A fitted model's guesses (not calculations):

Q: What does ML-DFT-PBEsol give for YSn$_{4}$Ge$_{2}$ (space group I222)?
A: The intrinsic resistivity at 300 K is 49 μΩ·cm.